Learned estimates of DFT results for real and hypothetical materials.

formula	method	remark	result
Cd₀.₅Hg₀.₅S/Ga₀.₄₃₇₅In₀.₅₆₂₅P interface on In₀.₂₅Al₀.₇₅As(001)	ML-HSE06 + SOC	this method failed a lab check	conduction-band edge of In₀.₅₆₂₅Ga₀.₄₃₇₅P above that of Hg₀.₅Cd₀.₅S 1.01 eV
Zn₀.₅Hg₀.₅Se/MgS interface on Hg₀.₆₈₇₅Cd₀.₃₁₂₅Se(001)	ML-HSE06 + SOC	this method failed a lab check	conduction-band edge of MgS above that of Hg₀.₅Zn₀.₅Se 1.72 eV
Zn₀.₆₂₅Cd₀.₃₇₅Se₀.₈₇₅Te₀.₁₂₅/In₀.₄₃₇₅Al₀.₃₇₅Ga₀.₁₈₇₅As₀.₇₅Sb₀.₂₅ interface on GaAs₀.₃₇₅Sb₀.₆₂₅(001)	ML-HSE06 + SOC	this method failed a lab check	conduction-band edge of In₀.₄₃₇₅Al₀.₃₇₅Ga₀.₁₈₇₅As₀.₇₅Sb₀.₂₅ above that of Zn₀.₆₂₅Cd₀.₃₇₅Se₀.₈₇₅Te₀.₁₂₅ 0.10 eV
Hg0.5625Cd0.4375Se/In0.0625Al0.9375As0.5Sb0.5 on GaSb(001)	ML-HSE06 + SOC	this method failed a lab check	conduction-band edge of In₀.₀₆₂₅Al₀.₉₃₇₅As₀.₅Sb₀.₅ above that of Hg₀.₅₆₂₅Cd₀.₄₃₇₅Se 1.40 eV